Machine-learning estimates, not calculations

- low quartz (silica), Be–Li complex (Be_{Si}–Li_{Si}): estimated DFT-HSE06 association energy (positive = bound) for neutral defects 3.08 eV
- baddeleyite-type hafnia, Mg–Ni complex (Mg_{Hf}–Ni_{Hf}): ML-estimated DFT-HSE06 association energy (positive = bound) for Mg_{Hf}^× + Ni_{Hf}′ → (Mg_{Hf}–Ni_{Hf})′ 1.12 eV
- alpha-Al2O3 (R-3c), B on Al's site next to Sn on Al's site: ML-DFT-HSE06 association energy (positive = bound) for B_{Al}^× + Sn_{Al}′ → (B_{Al}–Sn_{Al})′ 1 eV